Surrogate-model predictions

crystal, symmetry, system, theory, remark, result
h-BN, P63/mmc, Cl on N's site next to a vacancy of B, surrogate hybrid DFT (HSE06), -, E_b (energy cost of separating the pair) for neutral pair from neutral constituents 8.95 eV
aluminum nitride (AlN), -, (Y_Al–Ta_Al) defect complex, surrogate hybrid DFT (HSE06), shallow levels aren't counted, (0/−) level relative to the valence band maximum 5.28 eV
gallium nitride (GaN), -, (C_i–As_N) defect complex, ML-predicted hybrid DFT (HSE06), -, E_b (energy cost of separating the pair) for Fermi level at the valence band maximum 0.29 eV
alumina (Al2O3), No. 12, "diffusion of interstitial manganese, θ-phase, q=+3", ML-predicted DFT (r2SCAN), -, migration barrier 0.97 eV